{"compound": "Nd3Ni2In2", "space_group": "Pbcm", "method": "ML-r²SCAN", "remark": "4f levels left out", "estimated band gap [eV]": 0.00}
{"compound": "Ni5Ga3 on top of diamond(111)", "method": "ML-r2SCAN with HSE06 band edges", "remark": "this method failed a lab check", "electron barrier [eV]": 4.28}